To the reader: each result here is what a machine-learned model estimates the named functional would give, not a calculation or measurement. Some random noise has been added.

With the estimated r2SCAN functional, the dopant segregation energy (positive if the dopant prefers the semiconductor interior to every interface site) for an interstitial Ru atom at the junction of CoSi and SiGe(001) (remark: an idealized interface) works out to -3.2 eV.
According to estimated r2SCAN, the segregation energy per atom (most stable interface position minus a position inside the semiconductor) for the VGe2/Ge(110) heterointerface hosting Sn on a host lattice site (remark: an idealized interface) equals -0.3 eV.
Estimated r2SCAN puts the energy of segregation (dopant at the optimal interface site minus dopant in the semiconductor) for the N_Si substitutional defect at the buried interface of Pd-covered Si(110) (remark: an idealized interface) at about -2.2 eV.
Our estimated r2SCAN estimate of the bulk-to-interface segregation energy for the Gd5Si3/Ge(111) interface with one C atom in an interstitial position (remark: an idealized interface) is -3.4 eV.
The estimated r2SCAN prediction for the segregation energy (energy change on moving the dopant from inside the semiconductor to its most stable interface site) of S at an interstitial site where Pd meets Si(001) (remark: an idealized interface) is -2.30 eV.
The estimated r2SCAN result for the best-site segregation energy of the B_Si substitutional defect located at the Si(001)/amorphous Ba0.8La0.2O1.1 boundary (remark: an idealized interface; a learned potential made the glass) is -0.93 eV.
For the segregation energy per dopant atom of Zn at an interstitial site at the junction of Na and SiGe(110) (remark: an idealized interface), estimated r2SCAN yields -1.40 eV.
The estimated r2SCAN functional places the interfacial dopant segregation energy for Mo at an interstitial site at the interface of VSi2 (CrSi2 type) on Ge(110) (remark: an idealized interface) at -3.5 eV.
